Output of a DFT surrogate for possibly hypothetical materials:

Q: What does ML-r2SCAN with HSE06's shift give for indium-arsenic-tellurium-selenium glass (6 at.% In, 13 at.% As, 33 at.% Te and 48 at.% Se) (remark: a learned potential made the glass; this method failed a lab check)?
A: The predicted E_g (Tauc) is 0.88 eV.

Task: estimate the ML-r2SCAN with HSE06's shift result for amorphous Si46K42B6P6 oxide (remark: a learned potential made the glass; this method failed a lab check).
Answer: predicted E_g (Tauc) 6.00 eV

Task: estimate the ML-r2SCAN with HSE06's shift result for aluminum-phosphorus-sulfur glass (13 at.% Al, 46 at.% P and 41 at.% S) (remark: a learned potential made the glass; this method failed a lab check).
Answer: predicted E_g (Tauc) 2.19 eV

Task: estimate the ML-r2SCAN with HSE06's shift result for Ti-Te-Y-O glass (cation ratio Ti:Te:Y = 64:19:17) (remark: a learned potential made the glass; this method failed a lab check).
Answer: predicted E_g (Tauc) 3.85 eV

Q: What does ML-r2SCAN with HSE06's shift give for germanium-tellurium-sulfur glass (36 at.% Ge, 30 at.% Te and 34 at.% S) (remark: a learned potential made the glass; this method failed a lab check)?
A: The predicted E_g (Tauc) is 0.86 eV.

Q: What does ML-r2SCAN with HSE06's shift give for Si-Al-Bi-La-O glass (cation ratio Si:Al:Bi:La = 71:16:8:5) (remark: a learned potential made the glass; this method failed a lab check)?
A: The predicted E_g (Tauc) is 5.49 eV.

Q: What does ML-r2SCAN with HSE06's shift give for La-Ti-Mg-O glass (cation ratio La:Ti:Mg = 56:35:9) (remark: a learned potential made the glass; this method failed a lab check)?
A: The predicted E_g (Tauc) is 4.67 eV.

Q: What does ML-r2SCAN with HSE06's shift give for amorphous Te90Zr10 oxide (remark: a learned potential made the glass; this method failed a lab check)?
A: The predicted E_g (Tauc) is 3.58 eV.

Q: What does ML-r2SCAN with HSE06's shift give for amorphous Fe80B20 oxynitride with 13% N (remark: a learned potential made the glass; this method failed a lab check)?
A: The predicted E_g (Tauc) is 3.64 eV.

Task: estimate the ML-r2SCAN with HSE06's shift result for La36.2Zr7.4O31N25.4 glass (remark: a learned potential made the glass; this method failed a lab check).
Answer: predicted E_g (Tauc) 2.80 eV

Task: estimate the ML-r2SCAN with HSE06's shift result for Bi35.8Ti9.5O18.6N36.1 glass (remark: a learned potential made the glass; this method failed a lab check).
Answer: predicted E_g (Tauc) 2.07 eV

Task: estimate the ML-r2SCAN with HSE06's shift result for amorphous Hf61Zr21Si18 oxide (remark: a learned potential made the glass; this method failed a lab check).
Answer: predicted E_g (Tauc) 5.45 eV